Estimates, from a fitted model

For each compound: ML-estimated bulk modulus B [GPa]; ML-estimated elastic modulus [GPa]; ML-estimated total thermal conductivity [W/(m K)]
AsSZr, 114 157 4.63
Ba0.42Sn3Ni4Sb9, 78 108 14.6
Bi2Cd0.9Cu0.1O4, 59 66 1.69
Br10Cs6HgPd, 12.9 15.3 0.370
orthorhombic H3LiMn (Pnma), 47.5 102 5.3
Cl3Co, 23.1 35.1 1.89
TlPb2F5, 29.2 35.2 0.67
GaH2N, 30.8 59 11.5
cubic Zr0.45Ni2.55Si (Fm-3m), 188 229 10.7
As12Os4Y, 146 196 3.55
monoclinic Pd3Te16V4 (C2/m), 38.5 39.7 6.9
BaPd3O4, 149 132 5.3
Fe4P12S, 144 296 11.2
DyEu2, 14.6 25.2 2.95
Cu2O4Ti, 110 139 3.55
Al1.824Ca0.081Fe2.925Mg0.069O12Sc0.076Si3, 179 235 4.16